According to ML-r²SCAN+rVV10, non-crystalline SnO2–SiO2–MgO–In2O3 (52.3 mol% SnO2, 37.9 mol% SiO2, 7.2 mol% MgO, 2.6 mol% In2O3) (remark: a learned potential made the glass) has a dens. of 4.76 g/cc.